Learned estimates of DFT results for materials that may not exist

We ran ML-DFT-r2SCAN on Ca2Rh4Ga3Sn (#115) and found that its G is 29.0 GPa.
We ran ML-DFT-r2SCAN on Cd3Te2S (Imm2) and found that its G is 15.0 GPa.